Machine-learning estimates, not calculations

Formula & Functional & Remark & Ideal work of separation [J/m^2] \\
\hline
WC(10-10) (P-6m2)/SrSi6N8(010) (Imm2) interface & estimated r2SCAN+rVV10 & this method failed a lab check: work of separation & 2.26 \\
FeAl6(001) (Cmcm)/Ti5Se4(100) (I4/m) interface & estimated r2SCAN+rVV10 & - & 1.26 \\
CuPd(110) on Ti-ended Ti2SnC(0001) (211 MAX structure) & estimated r2SCAN+rVV10 & this method has passed no lab check, and failed one on pairs that react & 4.64 \\
Fm-3m LaS(100) on F-43m ZnTe(110) & estimated r2SCAN+rVV10 & this method failed a lab check: work of separation & 0.83 \\